ML estimates for possibly hypothetical materials (not simulated directly)

Compound & Symmetry & Case & Functional & Remark & Result \\
\hline
ML InSe contacted by Mo (111) & - & - & ML-r2SCAN+rVV10 with HSE06 band edges & this method failed a lab check & n-type barrier height 1.0 eV \\
LaGa2 contact on AlGaSb2 (001) & - & - & ML-r2SCAN & - & interface energy E_int 0.2 J m⁻² \\
ML WSe2 contacted by Au (111) & - & - & ML-r2SCAN+rVV10 with HSE06 band edges & this method failed a lab check & n-type barrier height 0.9 eV \\
B-ended rhenium diboride-type ReB2 (0001) covered by CoAl (110) & - & - & ML-r2SCAN+rVV10 & this method failed a lab check & reversible work per unit area to separate the interface into two free surfaces 3.3 J m⁻² \\
largely disordered PtY/amorphous ZrO2 & - & - & ML-r2SCAN & a learned potential made the glass; this method failed a lab check & metal gate effective work function 3.5 eV \\
trigonal Ho2Ta2SnO9 & P31c & - & ML-r2SCAN & - & static dielectric constant ε0 41 \\
Fe3Si3NiGe3S6 & Imm2 & (100) surface & ML-r2SCAN & - & surface energy per unit area 0.9 J m⁻² \\
C2/m Ta2Te3 (20-1)/F-43m CdSe (110) & - & - & ML-r2SCAN+rVV10 & this method failed a lab check & work per unit area to separate the interface into two free surfaces 0.2 J m⁻² \\
R-3m NaInSe2 (10-14)/Pm-3m Ca3PN (110) heterostructure & - & - & ML-r2SCAN+rVV10 with HSE06 band edges & - & VBO (NaInSe2 − Ca3PN) -1.9 eV \\
Pm-3m LaB6 (111)/Fm-3m Au (110) & - & - & ML-r2SCAN+rVV10 & this method failed a lab check & work per unit area to separate the interface into two free surfaces 1.9 J m⁻² \\
tetragonal HfCoCu2 & I-4m2 & - & ML-r2SCAN & - & predicted band-gap energy 0.0 eV \\
Cd(0001) on Sc2O3(110) (bixbyite structure) & - & - & ML-r2SCAN+rVV10 with HSE06 band edges & - & n-type barrier height 2.2 eV \\
TaPt3 contact on F-terminated diamond (100) & - & - & ML-r2SCAN with HSE06 band edges & this method failed a lab check & n-type barrier height 1.3 eV \\
monoclinic BaSrC3 & C2/m & - & ML-r2SCAN & - & effective mass (holes) 1.0 m₀ \\
amorphous Cu55Ti25Zr20 oxide & - & - & ML-r2SCAN+rVV10 & a learned potential made the glass & Young's modulus 102 GPa \\
monoclinic Sr2SiF8 & C2 & absolute temperature 300 K & ML-r2SCAN & - & κL (isotopically pure) 1.4 W/(m K) \\
ML antimonene contacted by Ni (100) & - & - & ML-r2SCAN+rVV10 & - & unrelaxed work of separation W_sep 2.0 J m⁻² \\
a-Ge0.22Te0.09Se0.53S0.16 & - & - & an ML model of a learned potential & - & mass density (ρ) 3.8 g/cm³ \\
orthorhombic Zr2NbH6 & Immm & - & ML-r2SCAN & - & B0 148 GPa \\
monoclinic YMg2Zn10Ru2Rh6 & Cm & - & ML-r2SCAN & - & B0 141 GPa \\
tetragonal Cs4VS4 (101) & P42/nmc & - & ML-r2SCAN & - & ionization potential (IP) 1.9 eV \\
a-Ge0.5Si0.14Te0.19Se0.17 & - & - & ML-r2SCAN+D3 & a learned potential made the glass & ΔEf 0.0 eV atom⁻¹ \\
tetragonal Hf3TaPt4 & P4/nmm & - & ML-r2SCAN & without LO-TO splitting & maximum zone-center phonon frequency (no LO-TO splitting) 185 1/cm \\
R-3c Ga2O3 (0001)/Fd-3m Ge (111) & - & - & ML-r2SCAN+rVV10 & this method failed a lab check & work per unit area to separate the interface into two free surfaces 1.2 J m⁻² \\